ML-r2SCAN+rVV10 gives B43.1Sr4.8O17.2N34.9 glass (remark: a learned potential made the glass) a ΔE_f of -1.5 eV atom⁻¹.